Estimates, from a fitted model

For each compound: ML-estimated θ_D [kelvins]; ML-estimated volume per atom [Å³/atom]
Cr0.7Fe1.3As 349, 12.93
Mn3P2 433, 13.02
LaHo4RhO2 226, 20.7
ZrP1.75S0.25 481, 17.21
V3Sn6.59Ga0.41 285, 20.2
NbMnGdVZr 256, 19.58
CsTbScSb3 185, 32.4
TlPRh5 287, 14.87
HfAlSi 402, 16.61
NaMg (Pm-3m, No. 221) 247, 29.8
Sr4Ge3P2O4 325, 20.3
CsRu2As2 217, 23.8
YPPt 287, 18.64
ErBe13 885, 9.48
Na2Pt3Se4 (Fddd, No. 70) 149, 22.3
FeLaPO0.9F0.1 360, 16.81